# Surrogate-model predictions (not first-principles results)

At the ML-DFT (r2SCAN) level, ZrHfCa2O6 [P21/c, #14] shows a cohesive energy of the solid of 7.0 eV/atom.
At the ML-DFT (r2SCAN) level, Ni3Cu12Ta7Sr3H20O9 [P4/nmm, #129] shows an energetic preference for ferromagnetism over the lowest-lying alternative ordering of -1 meV per magnetic atom.